Machine-learning estimates, not calculations

When Fm-3m AcH2(110) on P4/nmm BiOI(001) is calculated with ML-r2SCAN+rVV10 (remark: this method failed a lab check: work of separation), the interface separation energy is 0.77 J/m².

We ran ML-r2SCAN+rVV10 on TaSi₂(101̄0)/Ni(111) and found that its interface separation energy is 4.22 J/m².

When Sc₂C(0001)/Ta₅Si₃(110) is calculated with ML-r2SCAN+rVV10, the interface separation energy is 3.01 J/m².

We ran ML-r2SCAN+rVV10 on Pm-3m HoRh(111) on Fm-3m Al(100) and found that its interface separation energy is 3.49 J/m².

When SrHfO₃(010)/PbBrF(001) is calculated with ML-r2SCAN+rVV10, the interface separation energy is 0.54 J/m².

We ran ML-r2SCAN+rVV10 on Ta₂Si(211)/hexagonal Co(0001) and found that its interface separation energy is 4.48 J/m².

We ran ML-r2SCAN+rVV10 on TaB(111)/Rh(111) and found that its interface separation energy is 5.6 J/m².

When hexagonal Co(0001)/Rh(111) is calculated with ML-r2SCAN+rVV10, the interface separation energy is 4.59 J/m².

When Pt(111)/Pt₃Si(101̄) is calculated with ML-r2SCAN+rVV10, the interface separation energy is 3.36 J/m².

We ran ML-r2SCAN+rVV10 on Pb(111)/W₅Si₃(101) (remark: this method has passed no lab check, and failed one on pairs that react) and found that its work of interfacial separation per unit area is 1.82 J/m².

We ran ML-r2SCAN+rVV10 on ZrGe(001)/ScB₁₂(110) and found that its interface separation energy is 2.8 J/m².

When Be(0001)/Na₂O(110) is calculated with ML-r2SCAN+rVV10 (remark: this method failed a lab check: a work of adhesion's change between two substrates), the work of interfacial separation per unit area is 1.44 J/m².

When Sr(101̄1)/NbC(100) is calculated with ML-r2SCAN+rVV10, the interface separation energy is 1.45 J/m².

We ran ML-r2SCAN+rVV10 on IrO₂(100)/rhombohedral MoS₂(0001) (remark: this method failed a lab check: work of separation) and found that its interface separation energy is 0.43 J/m².

We ran ML-r2SCAN+rVV10 on Nb₂AlC(0001)/HfMo₂(100) and found that its interface separation energy is 4.66 J/m².

We ran ML-r2SCAN+rVV10 on P63/mmc NiAs(10-10) on Fm-3m Cu(100) and found that its interface separation energy is 2.18 J/m².

When NiS(112̄0)/Ti₅Te₄(110) is calculated with ML-r2SCAN+rVV10, the interface separation energy is 1.06 J/m².

We ran ML-r2SCAN+rVV10 on PdTe(101̄1)/Mo₃Te₄(011̄2) and found that its interface separation energy is 0.58 J/m².

When P4/nmm InBi(001) on Im-3m Ta(100) is calculated with ML-r2SCAN+rVV10, the interface separation energy is 2.56 J/m².

When Pt₂Ge(101̄1)/YN(100) is calculated with ML-r2SCAN+rVV10 (remark: this method failed a lab check: work of separation), the interface separation energy is 2.04 J/m².

We ran ML-r2SCAN+rVV10 on AgScO₂(011̄2)/RbLaSe₂(101̄4) and found that its interface separation energy is 0.68 J/m².

We ran ML-r2SCAN+rVV10 on ScVO₄(100)/CoO(100) and found that its interface separation energy is 0.79 J/m².

When Pd(111)/CuAl(001) is calculated with ML-r2SCAN+rVV10, the interface separation energy is 4.12 J/m².

When MoB₂(101̄4)/Cu(100) is calculated with ML-r2SCAN+rVV10, the interface separation energy is 3.16 J/m².